Surrogate-model predictions

| Crystal | Space group | Functional | Remark | Result |
|---|---|---|---|---|
| interface of lanthanum scandate with strontium hafnate on K₀.₅Na₀.₅TaO₃(001) | - | an ML model of a dielectric-dependent hybrid + spin-orbit coupling | this method failed a lab check | CBO (SrHfO₃ − LaScO₃) -0.42 eV |
| monoclinic Na₂Si₆O₁₃ | No. 12 | ML-DFT-r2SCAN | - | effective mass of electrons 0.52 m0 |
| (-112)-oriented triclinic Mn₈Nb₈IrRu₇Rh₈ surface | No. 1 | ML-DFT-r2SCAN | - | WF 4.44 eV |
| amorphous Ga8Se49S43 | - | ML-DFT-HSE06 | a learned potential made the glass | estimated E_gap (excl. tail states) 2.21 eV |